Predictions of a model fitted to DFT for materials that may not exist:

Task: estimate the ML-r2SCAN, quasi-harmonic to first order result for Cr1 Nb1 Sb1 V1 [F-43m].
Answer: mean linear thermal expansion coefficient at 300 K from r2SCAN 9 ×10⁻⁶ K⁻¹

Task: estimate the ML-r²SCAN result for crystalline RuC deposited on HfO2 (remark: a learned potential made the glass; this method failed a lab check).
Answer: gate electrode EWF 4.4 eV

Q: What does ML-r2SCAN+rVV10 give for amorphous N57Cr43 at 2.971 g/cm³ (remark: a learned potential made the glass)?
A: The ΔE_f is -0.2 eV atom⁻¹.

Task: estimate the ML-r2SCAN+rVV10 with HSE06 band edges result for single-layer α-In2Se3 (tetrahedral In down) contacted by IrO2(110) (remark: this method failed a lab check).
Answer: n-type barrier height 0.7 eV

Task: estimate the ML-r2SCAN+rVV10 result for H16 O10 S1 Sr1 Te16 [C2].
Answer: estimated bandgap 0.7 eV

Q: What does ML-r2SCAN with hybrid band edges give for a Zn0.9Ti0.1O1.1/4H-SiC stack (remark: a learned potential made the glass; this method failed a lab check)?
A: The CBO (insulator relative to the semiconductor) is -1.6 eV.

Task: estimate the ML-r²SCAN result for La2 Nb1 O2 Te5 [Fm-3m].
Answer: shear modulus G 22 GPa

Q: What does ML-r²SCAN give for Sc3Os on amorphous HfO2 (remark: a learned potential made the glass; this method failed a lab check)?
A: The gate electrode EWF is 3.3 eV.

Q: What does ML-HSE06 + spin-orbit coupling give for an In0.75Ga0.25As/Ga0.6875Al0.3125As0.875Sb0.125 heterostructure, strained to InP (001) (remark: this method failed a lab check)?
A: The valence band offset ΔE_v (positive if lower in the second layer) is 0.0 eV.

Q: What does ML-r²SCAN give for YSc deposited on Al2O3 (remark: a learned potential made the glass; this method failed a lab check)?
A: The gate electrode EWF is 3.4 eV.

Task: estimate the ML-r2SCAN with HSE06 band edges result for nitrogen incorporated on the sulfur sublattice in Al2 Bi1 S4 [P4/nnc] (under the most favorable growth conditions for the defect) (remark: further charges may be stable).
Answer: formation energy with the Fermi level at midgap 1.9 eV

Task: estimate the ML-r²SCAN result for C5 Nb2 Ti1 W2 [R-3m].
Answer: E_f -0.5 eV atom⁻¹

Q: What does ML-r²SCAN give for Ca1 In1 Pt1 [Pnma]?
A: The ρ(300 K) is 19 micro-ohm cm.

Q: What does ML-r²SCAN give for the Ag6 In1 Zn3 (20-1) surface [P21/m]?
A: The electron work function is 4.4 eV.

Q: What does ML-HSE06 give for Be6 Gd1 La1 O15 Si5 [P21/m]?
A: The high-frequency dielectric constant ε_∞ is 3.6.

Q: What does ML-r²SCAN give for Be1 In1 Te3 [P1]?
A: The high-frequency dielectric constant ε_∞ is 9.

Task: estimate the ML-r2SCAN+rVV10 result for Sr2CdC18H18Br6 [P-3].
Answer: estimated bandgap 1.7 eV

Task: estimate the ML-r²SCAN result for Cu5 Ge1 Ti1 [P4/mmm].
Answer: E_f -0.1 eV atom⁻¹

Q: What does an ML model of an optimally tuned hybrid with spin-orbit coupling give for As4 Ge1 N3 P1 Sc2 Zn3 [I-42m]?
A: The estimated bandgap is 1.1 eV.

Q: What does ML-r²SCAN give for Fe60Al22Ge13W5 metallic glass (remark: a learned potential made the glass; the modulus is about 15% above a fully relaxed glass's)?
A: The modulus of elasticity is 135 GPa.

Task: estimate the ML-r2SCAN+rVV10 result for Al3 Cu1 O6 [Ia-3].
Answer: average lattice thermal conductivity κ_L at 300 K without isotope scattering (Boltzmann transport equation, r2SCAN) 21 W/(m K)

Task: estimate the ML-r²SCAN result for crystalline AuRu deposited on SiO2 (remark: a learned potential made the glass; this method failed a lab check).
Answer: gate electrode EWF 4.9 eV

Q: What does ML-r2SCAN with HSE06 band edges give for a tellurium interstitial in Mn1 Sn2 Te3 [Pnma] (under the most favorable growth conditions for the defect) (remark: further charges may be stable)?
A: The formation energy with the Fermi level at midgap is 1.5 eV.

Task: estimate the ML-r²SCAN result for amorphous Co54B31La15 (remark: a learned potential made the glass).
Answer: mass per unit volume 7.3 g/cm^3